# Neural-network predictions for real and hypothetical materials (not calculations)

Mn2Sc(SO4)2(OH)4 in #14; ML-r2SCAN shifted to the HSE06 gap; Abbe number V_d: 61.7